Estimated by a model fitted to DFT

Task: estimate the surrogate hybrid DFT (HSE06) result for a Ca-on-Hf substitution complexed with interstitial Co in m-hafnium dioxide.
Answer: binding energy (positive if they attract) (Ca_Hf(-2) + Co_i(-1) → Ca_Hf–Co_i(-3)) 0.07 eV

Q: What does surrogate hybrid DFT (HSE06) give for a Te-on-O substitution complexed with interstitial H in α-aluminium oxide (space group R-3c)?
A: The binding energy (positive if they attract) (Fermi level at the valence band's top) is -0.9 eV.

Q: What does surrogate hybrid DFT (HSE06) give for La on In's site next to Li on Ga's site in CuAu-I ordered InGaAs2 (space group P-4m2) (an ordered alloy)?
A: The binding energy (positive if they attract) (Fermi level at the valence band's top) is 0.21 eV.

Q: What does ML-hybrid DFT (HSE06) give for an Ag substitutional complexed with interstitial Cl in silicon (Si)?
A: The binding energy (positive if they attract) (Ag_Si(-1) + Cl_i(0) → Ag_Si–Cl_i(-1)) is 1.45 eV.